# Surrogate-model predictions for materials that may not exist (not simulated directly)

* Ra3OS2 (I41/amd): ML-r2SCAN+rVV10 phonon free energy Fph(100 K) 15 meV atom⁻¹
* MgAu2F8 (I422): ML-r²SCAN phonon free energy Fph(100 K) 50 meV atom⁻¹